crystal, space group, method, solar absorptivity of the opaque material [%]
Co5Ni6Pd intermetallic, "Cmmm, no. 65", ML-r2SCAN, 29.0
gadolinium lutetium niobium germanide Gd6Lu2Nb3Ge10, "P4/mbm, no. 127", ML-r2SCAN, 49.6
ScCo6Ga2Sn4 intermetallic, "P6/mmm, no. 191", ML-r2SCAN, 47.3
SrMn2AlRuRh2, "C2/m, no. 12", ML-r2SCAN, 43.2
calcium rhenium nitride Ca3ReN, "Pm-3m, no. 221", ML-r2SCAN, 51.4
Sn4C2Te, "P4/m, no. 83", ML-r2SCAN, 53.4
Hf8Zn7Ga24Pd intermetallic, "P1, no. 1", ML-r2SCAN, 36.8
HfTeS, R3m, ML-r2SCAN+rVV10, 59.9
YNbCoNi4Au, "C2/m, no. 12", ML-r2SCAN, 38.5
Ba2Pt4MnSn3, Cmce, ML-r2SCAN, 43.8
rhodium gold germanide RhAuGe2, "P-3m1, no. 164", ML-r2SCAN, 38.0
Ca2In11Cu2Ag4 intermetallic, "Pm, no. 6", ML-r2SCAN, 23.1
hafnium molybdenum antimonide HfMoSb4, "Cm, no. 8", ML-r2SCAN, 48.7
SrMgIn2Sn intermetallic, "Imm2, no. 44", ML-r2SCAN, 43.4
AgPtAu2 intermetallic, "I4/mmm, no. 139", ML-r2SCAN, 33.5
yttrium rhodium arsenide YRhAs2, "I4/mmm, no. 139", ML-r2SCAN+rVV10, 38.9
In10RhSb5, I422, ML-r2SCAN, 31.0
zirconium gallium carbide Zr4GaC2, "Cmcm, no. 63", ML-r2SCAN, 51.3
Mg3YIn12 intermetallic, "I-43m, no. 217", ML-r2SCAN, 14.9
TiPt4Zn2Sn, P4/mmm, ML-r2SCAN, 41.3
TiV intermetallic, "Cmcm, no. 63", ML-r2SCAN, 41.4
Dy3NiSn3 intermetallic, "C2/m, no. 12", ML-r2SCAN, 50.7
ScAg2Ga intermetallic, "P6_3/mmc, no. 194", ML-r2SCAN, 44.1
La6Al12Ga2IrRh3, Amm2, ML-r2SCAN, 42.7
Sr3CaMg3, Cmmm, ML-r2SCAN, 31.7
TiGaBiPd5Pt, "P-6m2, no. 187", ML-r2SCAN, 39.2
Mg3Rh4Sn13, Pm-3n, ML-r2SCAN, 37.5
ordered Hf0.5Zr0.5Zn, "P6_3mc, no. 186", ML-r2SCAN, 44.3
Sc2ZnSn intermetallic, "Fm-3m, no. 225", ML-r2SCAN, 46.7
LaNi4Bi12, Im-3, ML-r2SCAN+rVV10, 34.2
NiPtZn2 intermetallic, "P4/mmm, no. 123", ML-r2SCAN, 35.3
MgZrAu4, C2/m, ML-r2SCAN, 47.5